Surrogate-model predictions

V2C(110) (ζ-Fe2N type) covered by Ir(111)
functional: ML-estimated r2SCAN+rVV10
remark: this method has passed no lab check, and failed one on pairs that react
interfacial work of separation: 5.31 J/m²

monoclinic SrGa4O7(001) on tetragonal SnO2(100)
functional: ML-estimated r2SCAN+rVV10
interfacial work of separation: 1.66 J/m²

hexagonal Mo2GaC(0001) on trigonal CaMg2As2(0001)
functional: ML-estimated r2SCAN+rVV10
remark: this method failed a lab check: work of separation
interfacial work of separation: 2 J/m²

tetragonal LuPO4(110) on α-BaCu2S2(001)
functional: ML-estimated r2SCAN+rVV10
interfacial work of separation: 0.55 J/m²

P-31c Ti6O(0001) on P63/mmc Co(0001)
functional: ML-estimated r2SCAN+rVV10
interfacial work of separation: 5.2 J/m²

CaWO4(001) (scheelite type) covered by Au(111)
functional: ML-estimated r2SCAN+rVV10
remark: this method failed a lab check: a work of adhesion's change between two substrates
interfacial work of separation: 0.43 J/m²

cubic V3Si(110) on α-MoGe2(001)
functional: ML-estimated r2SCAN+rVV10
interfacial work of separation: 4.73 J/m²

HfGeO4(112) (scheelite type) covered by Ga(010)
functional: ML-estimated r2SCAN+rVV10
remark: this method failed a lab check: a work of adhesion's change between two substrates
interfacial work of separation: 1.37 J/m²

tetragonal PdHg(110) on half-Heusler TaRuSb(110)
functional: ML-estimated r2SCAN+rVV10
remark: this method failed a lab check: work of separation
interfacial work of separation: 2.45 J/m²

monoclinic MoO2(100) on cubic RbCaF3(110)
functional: ML-estimated r2SCAN+rVV10
remark: this method failed a lab check: work of separation
interfacial work of separation: 1.56 J/m²

orthorhombic Ni2Ge(001) on hexagonal TlInS2(0001)
functional: ML-estimated r2SCAN+rVV10
remark: this method failed a lab check: work of separation
interfacial work of separation: 1.2 J/m²

fcc Ag(111) on SiO2(110) (I-42d)
functional: ML-estimated r2SCAN+rVV10
remark: this method failed a lab check: work of separation
interfacial work of separation: 0.82 J/m²

spinel MgIn2S4(100) on tetragonal CaO2(001)
functional: ML-estimated r2SCAN+rVV10
interfacial work of separation: 0.32 J/m²

orthorhombic SrRuO3(010) on bcc K(100)
functional: ML-estimated r2SCAN+rVV10
interfacial work of separation: 1.98 J/m²

orthorhombic Pd2B(010) on tetragonal CuGaS2(101)
functional: ML-estimated r2SCAN+rVV10
remark: this method failed a lab check: work of separation
interfacial work of separation: 1.72 J/m²

hexagonal PdTe(10-10) on bcc Nb(110)
functional: ML-estimated r2SCAN+rVV10
interfacial work of separation: 3.05 J/m²

Cmce Bi2TeO6(010) on P4/nmm Bi2OS2(001)
functional: ML-estimated r2SCAN+rVV10
interfacial work of separation: 0.77 J/m²

hcp Os(0001) on cubic ZrRh3(100)
functional: ML-estimated r2SCAN+rVV10
interfacial work of separation: 5.08 J/m²

Pm-3m ZrRu(110) on R-3m PdCoO2(0001)
functional: ML-estimated r2SCAN+rVV10
interfacial work of separation: 5.28 J/m²

P63/mmc Ti2AlC(0001) on Im-3m V(100)
functional: ML-estimated r2SCAN+rVV10
interfacial work of separation: 3.92 J/m²

hexagonal Ni3N(0001) on hexagonal TiB2(10-11)
functional: ML-estimated r2SCAN+rVV10
interfacial work of separation: 4.54 J/m²

tetragonal Ba2ZrO4(001) on orthorhombic Na3AgO2(110)
functional: ML-estimated r2SCAN+rVV10
interfacial work of separation: 0.84 J/m²

fcc Co(100) on tetragonal W2B(211)
functional: ML-estimated r2SCAN+rVV10
interfacial work of separation: 5.03 J/m²

trigonal MgO2H2(0001) on orthorhombic SrCaSn(100)
functional: ML-estimated r2SCAN+rVV10
interfacial work of separation: 0.89 J/m²

I41md TaAs(001) on C2/c LiTa3O8(110)
functional: ML-estimated r2SCAN+rVV10
remark: this method failed a lab check: work of separation
interfacial work of separation: 0.62 J/m²

P63/mmc Ru(0001) on Pm-3m FeRh(110)
functional: ML-estimated r2SCAN+rVV10
interfacial work of separation: 4.63 J/m²

cubic HfC(100) on cubic Ta3Al2C(100)
functional: ML-estimated r2SCAN+rVV10
interfacial work of separation: 3.36 J/m²

cubic Cu3Au(110) on fcc Au(100)
functional: ML-estimated r2SCAN+rVV10
interfacial work of separation: 2.92 J/m²

Sc(0001) on BiOCl(001) (matlockite structure)
functional: ML-estimated r2SCAN+rVV10
remark: this method failed a lab check: a work of adhesion's change between two substrates
interfacial work of separation: 1.69 J/m²

V(110) on Pd2Si(0001) (Fe2P structure)
functional: ML-estimated r2SCAN+rVV10
remark: this method has passed no lab check, and failed one on pairs that react
interfacial work of separation: 3.96 J/m²

Pm-3m HoRh(110) on F-43m InSb(100)
functional: ML-estimated r2SCAN+rVV10
remark: this method failed a lab check: work of separation
interfacial work of separation: 1.94 J/m²

Pm-3n Nb3Te(110) on Fd-3m Ca2Nb2O7(110)
functional: ML-estimated r2SCAN+rVV10
remark: this method failed a lab check: work of separation
interfacial work of separation: 2.23 J/m²